Formula  Functional  Remark  Mass density [g/cm^3]
glassy Si-Cu (44 at.% Cu, balance Si)  ML-r2SCAN meta-GGA  a learned potential made the glass  5.08
glassy tin silicon indium oxide (Sn0.73Si0.21In0.06O1.97)  ML-r2SCAN+rVV10  a learned potential made the glass  5.68